| Formula | Symmetry | Theory | Result |
|---|---|---|---|
| Ga31 Ho1 O48 | P1, triclinic | ML-HSE | electronic contribution to the dielectric constant 3.76 |
| Mo1 O6 Sr2 Zn1 | P-1, triclinic | ML-r2SCAN+U and HSE06 | electronic contribution to the dielectric constant 4.50 |
| Ag1 Hf3 La1 O17 Y6 | P3, trigonal | ML-r²SCAN | electronic contribution to the dielectric constant 4.23 |
| C3 I10 Mn2 N2 S2 | Cmc21, orthorhombic | ML-r2SCAN+rVV10 and HSE06 | electronic contribution to the dielectric constant 4.41 |
| In2 S5 Sr2 | P213, cubic | ML-r2SCAN and r2SCAN+rVV10 | electronic contribution to the dielectric constant 5.12 |
| B1 F4 In1 | Pnma, orthorhombic | ML-r²SCAN | electronic contribution to the dielectric constant 2.46 |
| H8 O8 Sn1 Sr2 | P21/c, monoclinic | ML-HSE06, on the structure from r2SCAN+rVV10 | ion-clamped dielectric constant from the HSE06 hybrid functional 2.71 |
| O9 Sr3 Ta2 Zn1 | P-3m1, trigonal | ML-r²SCAN | clamped-ion permittivity ε∞ computed with the r2SCAN functional 4.25 |